Estimated by a model fitted to DFT

Calculations on interstitial Cl in the first coordination shell of La on the Ga sublattice in zinc-blende GaAs with estimated HSE06 yield a fixed-charge binding energy (q = -1) of 0.37 eV.